# Output of a DFT surrogate for real and hypothetical materials (not first-principles results)

Compound  Symmetry  Functional  Result
AgB6Ba7O18  P-1, triclinic  ML-r2SCAN0, of the electrons alone, at long wavelengths  refractive index n 2.0
As2K3O5Rb  P-1, triclinic  ML-r2SCAN with spin–orbit coupling  spin splitting of the valence band 0.0 meV
Rh4TaMn  C2/m  ML-r2SCAN  current spin polarization 1 %
Ba6C2Po3  R-3c, rhombohedral  ML-r2SCAN with spin–orbit coupling  spin-splitting strength α in the conduction band 0.000 eV Å